Surrogate-model predictions

crystal & symmetry & system & theory & result \\
\hline
TiO2 & P42/mnm & In_int^+1, rutile & ML-predicted r2SCAN & kinetic barrier to long-range diffusion 1.11 eV \\
GeO2 & P3121 & vacancy-mediated C diffusion, α-quartz, on O's site, paired with a vacancy of O, charge 0 & ML-estimated r2SCAN & rate-limiting migration barrier 2.89 eV \\